Machine-learning estimates, not calculations

4H-SiC (P63mc, no. 186), Te at the C position paired with a Si vacancy by estimated HSE06 → pair binding energy (energy released on pairing) for Fermi level at the valence band maximum 3.38 eV
cubic CeO2, Sr at the Ce position paired with an interstitial Na atom by estimated HSE06 → pair binding energy (energy released on pairing) for Sr_Ce²⁻ + Na_i¹⁺ -> (Sr_Ce-Na_i)¹⁻ 0.56 eV
monoclinic Ga2O3, interstitial Co atom paired with an interstitial H atom by ML-estimated HSE06 → pair binding energy (energy released on pairing) for Co_i¹⁺ + H_i¹⁺ + 2 e⁻ -> (Co_i-H_i)⁰ -0.01 eV
monoclinic HfO2 (P21/c, no. 14), Te at the O position paired with an interstitial C atom by ML-predicted HSE06 → pair binding energy (energy released on pairing) for Te_O¹⁻ + C_i³⁻ -> (Te_O-C_i)⁴⁻ 0.92 eV
argutite (GeO2), Cu at the Ge position paired with Sb at the Ge position by ML-estimated HSE06 → pair binding energy (energy released on pairing) for Fermi level at the valence band maximum 0.04 eV
α-SnO (P4/nmm), Mo on Sn's site next to interstitial Cu by ML-predicted HSE06 → pair binding energy (energy released on pairing) for neutral defects 0.23 eV
rhombohedral perovskite LaAlO3, Re at the Al position paired with Sr at the La position by estimated HSE06 → pair binding energy (energy released on pairing) for neutral defects 4.19 eV
zinc-blende InP (F-43m), Lu on In's site next to interstitial vanadium (V, which isn't a vacancy) by ML-estimated HSE06 → pair binding energy (energy released on pairing) for Lu_In⁰ + vanadium_i³⁺ -> (Lu_In-vanadium_i)³⁺ 0.16 eV
sinoite (Si2N2O), Cl at the O position paired with Se at the O position by ML-HSE06 → pair binding energy (energy released on pairing) for Cl_O¹⁺ + Se_O¹⁺ -> (Cl_O-Se_O)²⁺ -0.31 eV
alpha-Al2O3, I at the O position paired with Si at the O position by estimated HSE06 → pair binding energy (energy released on pairing) for neutral defects 4.78 eV
β-Si3N4 (P63/m), Li on Si's site next to Mg on Si's site by ML-HSE06 → pair binding energy (energy released on pairing) for neutral defects 1.73 eV
Ga1 In1 O4 Zn1 (P2/m, no. 10), Ti at the In position paired with Ti at the In position, ordered alloy phase by surrogate HSE06 → pair binding energy (energy released on pairing) for Ti_In¹⁺ + Ti_In¹⁺ -> (Ti_In-Ti_In)²⁺ -0.19 eV
B1 N1 (F-43m, no. 216), Si at the B position paired with Zr at the B position by ML-estimated HSE06 → pair binding energy (energy released on pairing) for Si_B¹⁺ + Zr_B⁰ -> (Si_B-Zr_B)¹⁺ 0.34 eV
diamond cubic Si (Fd-3m, no. 227), interstitial Cu atom paired with an interstitial N atom by ML-HSE06 → pair binding energy (energy released on pairing) for neutral defects 1.65 eV
2H-MoS2 (P63/mmc, no. 194), Re at the Mo position paired with an interstitial Mn atom by estimated HSE06 → pair binding energy (energy released on pairing) for Re_Mo⁰ + Mn_i¹⁺ -> (Re_Mo-Mn_i)¹⁺ 0.38 eV
zinc blende Si0.5Ge0.5, Ca at the Ge position paired with an interstitial N atom, ordered alloy phase by surrogate HSE06 → pair binding energy (energy released on pairing) for neutral defects 1.3 eV
Cu2O (Pn-3m), Cl on O's site next to Cl on O's site by surrogate HSE06 → pair binding energy (energy released on pairing) for Cl_O¹⁺ + Cl_O¹⁺ -> (Cl_O-Cl_O)²⁺ -0.41 eV
zinc blende GaSb (F-43m, no. 216), I at the Sb position paired with Sc at the Ga position by ML-estimated HSE06 → pair binding energy (energy released on pairing) for Fermi level in the middle of the gap 0.26 eV
hexagonal GaN, Mn at the Ga position paired with an interstitial Mn atom by surrogate HSE06 → pair binding energy (energy released on pairing) for Fermi level at the conduction band minimum 0.98 eV
bixbyite In2O3, O vacancy paired with an interstitial Ni atom by surrogate HSE06 → pair binding energy (energy released on pairing) for Fermi level in the middle of the gap -1.33 eV
2H-WS2, C at the S position paired with Mo at the W position by estimated HSE06 → pair binding energy (energy released on pairing) for C_S¹⁻ + Mo_W⁰ -> (C_S-Mo_W)¹⁻ -0.07 eV
w-AlN, Cd at the Al position paired with Li at the Al position by estimated HSE06 → pair binding energy (energy released on pairing) for Fermi level in the middle of the gap -1.06 eV
wurtzite BeO, Ta at the Be position paired with an O vacancy by surrogate HSE06 → pair binding energy (energy released on pairing) for Ta_Be¹⁻ + V_O⁰ -> (Ta_Be-V_O)¹⁻ 4.26 eV
C (Fd-3m, no. 227), substitutional Cr dopant paired with the C self-interstitial by surrogate HSE06 → pair binding energy (energy released on pairing) for Cr_C⁰ + C_i⁰ -> (Cr_C-C_i)⁰ 3.96 eV